## SnSrO2 (space group Pca2_1)
ML-r²SCAN results
shear modulus: 21.7 GPa

## Bi5NaS8 (space group C2/m)
ML-HSE results
shear modulus: 14.1 GPa

## La4Si4SeS8O5 (space group P-1)
ML-r²SCAN results
shear modulus: 28.4 GPa

## Al2IrTb (space group Cmcm)
ML-GGA-PBEsol results
shear modulus: 46.0 GPa

## Au2Pt4Sn4Ca5 (space group I2_12_12_1)
ML-r²SCAN results
shear modulus: 30.1 GPa

## Zn3Pd2Ca (space group P6/mmm)
ML-r²SCAN results
shear modulus: 39.8 GPa

## Y7C3OI6 (space group Pmma)
ML-r2SCAN+rVV10 results
shear modulus: 23.5 GPa

## Ag2Tl2GeS4 (space group C222)
ML-r²SCAN results
shear modulus: 10.5 GPa